# Output of a DFT surrogate for possibly hypothetical materials (not calculations)

| Formula | Space group | System | Functional | Remark | Result |
|---|---|---|---|---|---|
| NiGa | Pm-3m | neutral nickel monovacancy, Ni-rich | ML-r2SCAN | - | defect formation enthalpy ΔHf 0.21 eV |
| Ag3SbTe4 | C2/m | - | ML-r2SCAN+rVV10 | - | estimated E_gap 0.00 eV |
| β-Al₁.₂₅In₀.₂₅Ga₀.₅O₃–β-In₀.₂₅Ga₁.₇₅O₃ heterointerface on a (001) β-AlGaO₃ substrate | - | - | an ML model of a dielectric-dependent hybrid+SOC | this method failed a lab check | valence band lineup (β-Al₁.₂₅In₀.₂₅Ga₀.₅O₃ measured from β-In₀.₂₅Ga₁.₇₅O₃) -0.24 eV |
| MoReTc₂ | P4₂/mmc | Mo and Re on each other's sites, charge: 0 | ML-r2SCAN | - | energy required to interchange two atoms on nearby lattice sites -0.25 eV |
| TiSi₂(111) (Fddd) on Cr₂AlC(0001) | - | - | ML-r2SCAN+rVV10 | this method failed a lab check | interfacial work of separation 4.39 J/m2 |
| c-BN(001)/TiSi interface | - | - | ML-r2SCAN with HSE06 band edges | this method failed a lab check | φBn 3.16 eV |
| TlNi3O6 | P43 | - | ML-r2SCAN+U | - | modulus of elasticity in shear 59 GPa |
| Cs2BaCu2Hg2Te5 | R3m | at 300 K | ML-r2SCAN+rVV10 | - | isotopically pure lattice thermal conductivity 0.49 W/(m·K) |
| americium phosphide | Fm-3m | - | ML-r2SCAN | - | modulus of elasticity in shear 44.5 GPa |
| AsPO2 | P-3m1 | - | ML-rev-vdW-DF2 | - | E_f -1.36 eV/atom |
| Al₃Lu on a-HfO₂ | - | - | ML-r2SCAN | a learned potential made the glass; this method failed a lab check | effective work function 3.45 eV |
| InTa2S4 | P-6m2 | - | ML-r2SCAN, from the Fermi surface | - | ⟨ωp⟩ 2.59 eV |
| Ti₂Ag₁₀HgF₂₀ | Fmmm | - | ML-r2SCAN | - | ε(0) 11.3 |
| zinc dichromate | Pa-3 | - | ML-r2SCAN+U | - | estimated E_gap 2.67 eV |
| non-crystalline Se₅₂As₃₃S₉Ge₆ | - | - | ML-HSE06 | a learned potential made the glass | estimated band gap excluding tail states 2.31 eV |
| K₅Li₂NdF₁₀ | Pnma | - | ML-r2SCAN | - | mh* 19.0 mₑ |
| zirconium trisulfide | Cmcm | nitrogen dopant on a sulfur site, in the growth that favours it most | ML-r2SCAN+rVV10 with HSE06 band edges | further charges may be stable | energy of defect formation with the Fermi level at the gap centre 2.53 eV |
| amorphous Ge29In6S65 | - | - | ML-r2SCAN with HSE06's shift | a learned potential made the glass; this method failed a lab check | estimated optical band gap (Tauc) 2.27 eV |
| (11-20) Sr₃BaIrO₆ surface | R-3c | from the bulk band edges | ML-r2SCAN | - | IP 2.27 eV |
| TmNi₄As₂ | P4₂/mnm | - | ML-r2SCAN | - | bulk modulus 166 GPa |
| (010) CrV₃N surface | Pmn2₁ | - | an ML model of the study of adsorption in HSE06 (starting from r2SCAN's structures) | - | HSE06-calculated hydrogen adsorption energy ΔE_H -1.19 eV |
| amorphous Sb24S8Se55Te13 | - | - | ML-HSE06 | a learned potential made the glass | estimated band gap excluding tail states 1.40 eV |
| cubic CdS(110)/BaGeF₆(01-12) | - | - | ML-r2SCAN+rVV10 with HSE06 band edges | - | valence band lineup (CdS measured from BaGeF₆) 4.23 eV |
| AgNbO₃–K₀.₅Na₀.₅TaO₃ heterointerface on a (001) Ba₀.₅Pb₀.₅SnO₃ substrate | - | - | an ML model of a dielectric-dependent hybrid+SOC | this method failed a lab check | valence band lineup (AgNbO₃ measured from K₀.₅Na₀.₅TaO₃) 0.62 eV |